| crystal | space group | case | method | remark | result |
|---|---|---|---|---|---|
| film of PdCu on CdZnTe2(001) | - | - | ML-DFT (r2SCAN) | - | interfacial energy 0.45 J m-2 |
| film of MgAg on ZnO(0001) | - | - | ML-DFT (r2SCAN) | - | interfacial energy -2.84 J m-2 |
| alpha-Cr | - | isolated Nb impurity | ML-DFT (r2SCAN) | - | solution energy E_sol (elemental solute reference) 0.77 eV |
| non-crystalline SiMgOxNy (Si:Mg = 97:3, O:N = 77:23) | - | - | ML-r²SCAN with HSE06's shift | a learned potential made the glass; this method failed a lab check | estimated Tauc bandgap E_g 5.72 eV |
| film of Mo3Si on SiGe(100) | - | - | ML-r²SCAN with HSE06 band edges | this method failed a lab check | electron Schottky barrier 0.67 eV |
| LiOsO3 | No. 167 | - | ML-DFT (r2SCAN) | - | high-frequency dielectric constant ε_∞ (r2SCAN) 13.6 |
| CaLaAgGa | F-43m | (331) surface | ML-r²SCAN+rVV10 | - | vacuum work function 3.04 eV |
| K2SCl4 | I4/mmm | (112) surface | ML-r²SCAN+rVV10 | - | E_surf 0.21 J m-2 |